Estimated by a model fitted to DFT

## zinc selenide, As interstitial migration, charge state +2
ML-DFT (r2SCAN) results
migration barrier: 0.64 eV

## gallium antimonide, La<sub>Ga</sub>-Ga<sub>Sb</sub> complex
ML-predicted hybrid DFT (HSE06) results
binding energy E<sub>b</sub> (> 0 is attractive) for Fermi level in the middle of the gap: 0.26 eV

## HZO [Pc], O<sub>i</sub>-Y<sub>Hf</sub> complex, ordered arrangement of the alloy atoms
estimated hybrid DFT (HSE06) results
binding energy E<sub>b</sub> (> 0 is attractive) for Y<sub>Hf</sub><sup>0</sup> + O<sub>i</sub><sup>2+</sup> → (Y<sub>Hf</sub>-O<sub>i</sub>)<sup>2+</sup>: 0.67 eV

## α-quartz SiO2 [P3221], Sr on Si's site next to interstitial Cu
ML-estimated hybrid DFT (HSE06) results
binding energy E<sub>b</sub> (> 0 is attractive) for Sr<sub>Si</sub><sup>0</sup> + Cu<sub>i</sub><sup>+</sup> → (Sr<sub>Si</sub>-Cu<sub>i</sub>)<sup>+</sup>: 2.77 eV